Calculated results with some random noise added

bixbyite In₂O₃, (C(O)–Mo(In)) defect complex by approximate hybrid DFT (HSE06) (remark: a level of C_O–Mo_In may be missing) => association energy (neutral pair from neutral constituents, positive means attraction) 2.16 eV
GaN, (In(Ga)–O(N)) defect complex by approximate hybrid DFT (HSE06) => association energy (EF at midgap, positive means attraction) -0.16 eV
GaAs, interstitial Ni diffusion, q = +1, unpaired electrons: 1 by approximate DFT (r2SCAN) => three-dimensional migration energy 0.03 eV
monoclinic ZrO2 [P21/c], Al on Zr's site next to a vacancy of O by approximate hybrid DFT (HSE06) => transition level ε(+/2+) measured down from the CBM 3.92 eV
monoclinic HfO₂, (S(O)–Y(Hf)) defect complex by approximate hybrid DFT (HSE06) (remark: a level of S_O–Y_Hf may be missing) => transition level ε(+/3+) measured down from the CBM 3.82 eV
θ-Al₂O₃ [C2/m], (Hf(Al)–N(O)) defect complex by approximate hybrid DFT (HSE06) => transition level ε(0/+) measured down from the CBM 4.87 eV
β-Si₃N₄ [P6₃/m], (V(Si)–Oᵢ) defect complex by approximate hybrid DFT (HSE06) (remark: the host may rearrange around v_Si–O_i(-6); v_Si–O_i(-6) may not be converged; v_Si–O_i can rearrange into a lower defect; v_Si(-4) may not be converged; v_Si can rearrange into a lower defect; the host may rearrange around O_i(-2)) => association energy (V(Si)⁴⁻ + Oᵢ²⁻ → (V(Si)-Oᵢ)⁶⁻, positive means attraction) -1.83 eV
4H-SiC [P6₃mc], (Ga(Si)–Oᵢ) defect complex by approximate hybrid DFT (HSE06) => transition level ε(-/0) measured from the VBM 1.5 eV
ZrSiO₄ [I4₁/amd], (V(O)–Hᵢ) defect complex by approximate hybrid DFT (HSE06) => association energy (EF at the VBM, positive means attraction) -0.22 eV
anatase TiO2 [I41/amd], N on O's site next to a vacancy of O by approximate hybrid DFT (HSE06) (remark: N_O–v_O(+1) is lower with its parts further apart; a level of N_O–v_O may be missing) => association energy (N(O)⁻ + V(O)²⁺ → (N(O)-V(O))⁺, positive means attraction) 0.16 eV
wurtzite AlN [P63mc], Mg on Al's site next to Mg on Al's site by approximate hybrid DFT (HSE06) => transition level ε(-/0) measured from the VBM -0.16 eV
alpha-quartz SiO₂, (F(O)–Sn(Si)) defect complex by approximate hybrid DFT (HSE06) (remark: the host may rearrange around F_O–Sn_Si(-1)) => association energy (F(O)⁻ + Sn(Si)⁰ → (F(O)-Sn(Si))⁻, positive means attraction) 2.45 eV
zinc-blende SiGe [F-43m], vacancy of Ge next to a vacancy of Si, an ordered alloy by approximate hybrid DFT (HSE06) (remark: v_Ge–v_Si(0) can rearrange into a lower defect; v_Ge–v_Si can rearrange into a lower defect) => transition level ε(0/+) measured from the VBM 0.07 eV
2H-MoS₂, (O(S)–V(Mo)) defect complex by approximate hybrid DFT (HSE06) => association energy (O(S)⁰ + V(Mo)⁻ → (O(S)-V(Mo))⁻, positive means attraction) 0.58 eV
fluorite-type CaF₂, interstitial Al diffusion, q = +1 by approximate DFT (r2SCAN) => three-dimensional migration energy 0.95 eV
ordered Hf₀.₅Zr₀.₅O₂ [Pc], (La(Zr)–Y(Zr)) defect complex, an ordered alloy by approximate hybrid DFT (HSE06) => association energy (La(Zr)⁰ + Y(Zr)⁰ → (La(Zr)-Y(Zr))⁰, positive means attraction) 0.82 eV